Within an ML model of a dielectric-dependent hybrid + SOC, the YₓBi₁₋ₓScO₃ (x = 0.5)/Sr₀.₅Pb₀.₅Sn₀.₅Ti₀.₅O₃ heterojunction, coherently strained to (001)-oriented Sr₀.₅Ca₀.₅HfO₃ (remark: this method failed a lab check) is found to have an electron barrier from the first layer into the second of -0.6 eV.
Within an ML model of a dielectric-dependent hybrid + SOC, the BaSnO₃/KTaO₃ heterojunction, coherently strained to (001)-oriented KNbO₃ (remark: this method failed a lab check) is found to have an electron barrier from the first layer into the second of 0.4 eV.